Machine-learning estimates, not calculations

Within ML-predicted r2SCAN+rVV10, the rhombohedral Ba2BiSbO6(01-12)/kesterite Cu2ZnGeTe4(001) interface is found to have an interfacial work of separation of 0.99 J/m^2. Within ML-predicted r2SCAN+rVV10, the CsCl-type thorium monotelluride (111)/tetragonal cobalt distannide (100) interface is found to have an interfacial work of separation of 2.64 J/m^2. Within ML-predicted r2SCAN+rVV10, the B2 VTc(111)/δ-NbN(100) interface is found to have an interfacial work of separation of 3.19 J/m^2. the CrB-type tantalum monoboride (010)/cubic trivanadium silicide (110) interface was studied in ML-predicted r2SCAN+rVV10, where its interfacial work of separation equals 5.49 J/m^2. Within ML-predicted r2SCAN+rVV10, the hexagonal Ti2InN(0001)/hexagonal scandium monotelluride (10-10) interface is found to have an interfacial work of separation of 1.52 J/m^2. the fcc aluminum(111)/bcc vanadium(111) interface was studied in ML-predicted r2SCAN+rVV10, where its interfacial work of separation equals 4.03 J/m^2. aluminum(111) on top of polar orthorhombic hafnia-structured zirconia(110) was studied in ML-predicted r2SCAN+rVV10 (remark: this method failed a lab check: a work of adhesion's change between two substrates), where its interfacial work of separation equals 1.44 J/m^2. the orthorhombic Y3TaO7(010)/c-BN(100) interface was studied in ML-predicted r2SCAN+rVV10, where its interfacial work of separation equals 2.8 J/m^2. Cmcm ScGe(111) on Pnma PdSi(011) was studied in ML-predicted r2SCAN+rVV10, where its interfacial work of separation equals 2.02 J/m^2. the cubic strontium chloride (111)/orthorhombic SrCaSn(001) interface was studied in ML-predicted r2SCAN+rVV10, where its interfacial work of separation equals 0.49 J/m^2. Ir(001) on PbWO4(101) (scheelite structure) was studied in ML-predicted r2SCAN+rVV10 (remark: this method failed a lab check: a work of adhesion's change between two substrates), where its interfacial work of separation equals 0.94 J/m^2. the D03 LaMg3(111)/WC-type zirconium monotelluride (10-10) interface was studied in ML-predicted r2SCAN+rVV10, where its interfacial work of separation equals 1.32 J/m^2. Within ML-predicted r2SCAN+rVV10, the C49 zirconium disilicide (010)/B2 VTc(111) interface is found to have an interfacial work of separation of 5.37 J/m^2. the fcc silver(110)/rhombohedral Ba3Nb2O8(01-12) interface was studied in ML-predicted r2SCAN+rVV10 (remark: this method failed a lab check: work of separation), where its interfacial work of separation equals 0.59 J/m^2. Within ML-predicted r2SCAN+rVV10, the hexagonal terbium(0001)/cubic sodium selenide (110) interface (remark: this method failed a lab check: work of separation) is found to have an interfacial work of separation of 0.91 J/m^2. Within ML-predicted r2SCAN+rVV10, the rhombohedral HgIn(11-20)/hexagonal thulium(0001) interface is found to have an interfacial work of separation of 2.56 J/m^2.